Approximate values from a learned model for real and hypothetical materials (not calculations).

| formula | space group | functional | result |
|---|---|---|---|
| YBi3Br2O12 | C2/c | ML-r2SCAN+U and HSE06 | high-frequency relative permittivity 4.6 |
| C12H8IN3 | No. 1 | ML-HSE06 hybrid DFT | high-frequency relative permittivity 3.2 |
| La2TiO5 | No. 63 | ML-HSE06 hybrid DFT | high-frequency relative permittivity 3.9 |
| Zn2PdO4 | No. 74 | ML-r2SCAN meta-GGA | high-frequency relative permittivity 6.7 |
| KBO2 | No. 136 | ML-HSE06, on the structure from r2SCAN | high-frequency dielectric constant (HSE06) 2.3 |
| Ba4Sb6O19 | No. 197 | ML-HSE06 hybrid DFT | high-frequency relative permittivity 3.5 |
| AgBe3GaO5 | No. 160 | ML-r2SCAN meta-GGA | high-frequency relative permittivity 4.2 |
| SrF4 | No. 11 | ML-HSE06 hybrid DFT | high-frequency relative permittivity 2.9 |
| TlGaF4 | No. 14 | ML-r2SCAN meta-GGA | high-frequency relative permittivity 2.8 |
| Sr5P2O2 | No. 46 | ML-HSE06 hybrid DFT | high-frequency relative permittivity 5.3 |
| DyGaO3 | No. 62 | ML-r2SCAN meta-GGA | high-frequency relative permittivity 4.2 |
| K3Sn(HF2)F6 | No. 157 | ML-r2SCAN meta-GGA | high-frequency relative permittivity 1.9 |
| BaCuAlInSe4 | No. 82 | ML-r2SCAN meta-GGA | electronic contribution to the dielectric constant from r2SCAN 7.9 |
| Na2CaCuAg2Hg2F12 | No. 14 | ML-HSE06 hybrid DFT | high-frequency relative permittivity 2.5 |
| CaMnHf2Se6 | No. 156 | ML-r2SCAN meta-GGA | electronic contribution to the dielectric constant from r2SCAN 8 |
| YAgSc4S8 | No. 160 | ML-r2SCAN meta-GGA | high-frequency relative permittivity 6.4 |
| LaGaO3 | No. 185 | ML-HSE06, on the structure from r2SCAN | high-frequency dielectric constant (HSE06) 3.8 |
| SrGe3S4 | Pm | ML-HSE06 hybrid DFT | high-frequency relative permittivity 9 |
| NaAlSiO4 | No. 11 | ML-r2SCAN meta-GGA | high-frequency relative permittivity 2.6 |
| AcBe3H9 | No. 1 | ML-r2SCAN meta-GGA | electronic contribution to the dielectric constant from r2SCAN 3.7 |
| Hf5Sn7O24 | No. 3 | ML-r2SCAN meta-GGA | electronic contribution to the dielectric constant from r2SCAN 4.2 |
| Mg3NiS4O16 | I41/amd | ML-r2SCAN+U and HSE06 | high-frequency relative permittivity 2.6 |
| Mg5Sn5Sb2As2P6 | No. 115 | ML-r2SCAN meta-GGA | electronic contribution to the dielectric constant from r2SCAN 10 |
| Sr6Pb12(OH)4Se15Br2 | No. 147 | ML-r2SCAN meta-GGA | electronic contribution to the dielectric constant from r2SCAN 7.7 |
| Zr(CO3)2 | No. 12 | ML-HSE06 hybrid DFT | high-frequency relative permittivity 3.0 |
| Mg16OS15 | No. 217 | ML-r2SCAN meta-GGA | high-frequency relative permittivity 3.7 |
| Ag3AsSe3 | No. 161 | ML-r2SCAN and HSE06 | high-frequency relative permittivity 8 |
| LiGaW2O8 | No. 13 | ML-r2SCAN meta-GGA | high-frequency relative permittivity 4.5 |
| Ba2Ta6O15(SeO3)2 | C2/m | ML-r2SCANh | high-frequency relative permittivity 4.1 |
| Na3Li21Al8Ge8O40 | Cc | ML-r2SCAN meta-GGA | high-frequency relative permittivity 2.7 |
| Ba3Gd4O9 | No. 146 | ML-r2SCAN and HSE06 | high-frequency relative permittivity 3.8 |
| Ca3MgTe4 | No. 65 | ML-r2SCAN0 | high-frequency relative permittivity 5.9 |